interface between Cr and AlGaN2 (000-1) by ML-r²SCAN with HSE06 band edges (remark: this method failed a lab check) → electron barrier 1.51 eV